Surrogate-model predictions

ML-r2SCAN+rVV10 gives a Cu3Au(111)/scheelite-structured PbWO4(001) stack (remark: this method failed a lab check: a work of adhesion's change between two substrates) a work of separation of 0.7 J/m².
ML-r2SCAN+rVV10 gives a Hf(0001)/rock salt-structured LiCl(110) stack (remark: this method failed a lab check: a work of adhesion's change between two substrates) a work of separation of 0.8 J/m².
ML-r2SCAN+rVV10 gives P4132 Nb3Al2C(100) on I4/m Ti5Se4(110) a work of separation of 2.2 J/m².
ML-r2SCAN+rVV10 gives a P-31m Ta2N(11-2-1)/Im-3m Li(110) stack a work of separation of 2.3 J/m².
ML-r2SCAN+rVV10 predicts that a P6/mmm NbB2(0001)/Cmcm LaRh(111) stack has a work of separation of 3.4 J/m².
ML-r2SCAN+rVV10 gives a Pm-3m NdCd(100)/P6/mmm LaCu2(0001) stack a work of separation of 2.6 J/m².
ML-r2SCAN+rVV10 predicts that a Pnma AlO2H(100)/P6_3/mmc SrAgP(10-10) stack has a work of separation of 0.4 J/m².
ML-r2SCAN+rVV10 gives a R-3c Ti2O3(11-20)/P4/nmm BaHCl(001) stack (remark: this method failed a lab check: work of separation) a work of separation of 0.8 J/m².
ML-r2SCAN+rVV10 gives a Pmmn Ag3Sn(001)/Fm-3m HfN(100) stack a work of separation of 1.7 J/m².
ML-r2SCAN+rVV10 gives a Fd-3m TiW(110) [bcc (110)]/Fm-3m Au(110) stack a work of separation of 3.8 J/m².
ML-r2SCAN+rVV10 gives a Pm-3m Sc3InN(110)/P4/mmm TiAl(001) stack a work of separation of 2.2 J/m².
ML-r2SCAN+rVV10 gives a Pm-3m VRh3(110)/P6_3/mmc Ta2AlC(0001) stack a work of separation of 5.7 J/m².
ML-r2SCAN+rVV10 gives an I4/mcm Nb5Ge3(211)/I4_1/a BaWO4(101) stack (remark: this method failed a lab check: work of separation) a work of separation of 0.9 J/m².
ML-r2SCAN+rVV10 gives a K(110)/V-terminated aluminium diboride-structured VB2(0001) stack (remark: this method has passed no lab check, and failed one on pairs that react) a work of separation of 0.8 J/m².
ML-r2SCAN+rVV10 gives R-3m RbTbS2(10-14) on Fm-3m SnTe(110) a work of separation of 0.4 J/m².
ML-r2SCAN+rVV10 predicts that a Cmcm CrB(111)/P3_221 SiO2(01-11) stack (remark: this method failed a lab check: work of separation) has a work of separation of 1.5 J/m².
ML-r2SCAN+rVV10 predicts that Fm-3m AgBr(100) on P63/mmc Na3P(0001) has a work of separation of 1.1 J/m².
ML-r2SCAN+rVV10 predicts that P4/mmm FePt(001) on Pm-3m Ti3AlC(100) has a work of separation of 4.4 J/m².
ML-r2SCAN+rVV10 predicts that P4/mmm FePt(101) on Cmcm Fe3Al2Si4(021) has a work of separation of 3.8 J/m².
ML-r2SCAN+rVV10 gives a Pm-3n V3Si(100)/P-3m1 HfTe2(0001) stack a work of separation of 1.5 J/m².
ML-r2SCAN+rVV10 predicts that a Fm-3m Cu(111)/P6_3mc CdSe(0001)B stack (remark: this method failed a lab check: work of separation) has a work of separation of 1.5 J/m².
ML-r2SCAN+rVV10 gives a C2/m Nb2Se(001)/Fm-3m Rh(100) stack a work of separation of 2.8 J/m².
ML-r2SCAN+rVV10 predicts that a Fm-3m Co2FeAl(110)/Fm-3m Ir(111) stack has a work of separation of 5.1 J/m².
ML-r2SCAN+rVV10 predicts that a P6_3/mmc Pt2Si3(0001)/P6_3/mmc Tc(10-10) stack has a work of separation of 3.8 J/m².
ML-r2SCAN+rVV10 gives an Im-3m Cs(110)/F-43m YNiSb(110) stack (remark: this method failed a lab check: work of separation) a work of separation of 0.8 J/m².
ML-r2SCAN+rVV10 gives a Pm-3m HoHg(110)/P-62m TaN(10-10) stack a work of separation of 3.6 J/m².
ML-r2SCAN+rVV10 predicts that a Pnma Ni2Ge(100)/Fm-3m Cu(100) stack has a work of separation of 2.8 J/m².
ML-r2SCAN+rVV10 gives a TiAl(101)/molybdenum disilicide-structured WSi2(101) stack (remark: this method has passed no lab check, and failed one on pairs that react) a work of separation of 3.4 J/m².
ML-r2SCAN+rVV10 gives an I4_1/amd WB(001)/P4/nmm ZrS(001) stack a work of separation of 2.2 J/m².
ML-r2SCAN+rVV10 predicts that Fm-3m Ag(111) on P2/c Lu2WO6(100) (remark: this method failed a lab check: work of separation) has a work of separation of 0.8 J/m².
ML-r2SCAN+rVV10 predicts that a F-43m ScNiBi(100)/I-4 Cu2ZnGeTe4(001) stack has a work of separation of 2 J/m².
ML-r2SCAN+rVV10 predicts that Fm-3m LaSe(100) on P63/mmc Mo2GaC(0001) has a work of separation of 2.2 J/m².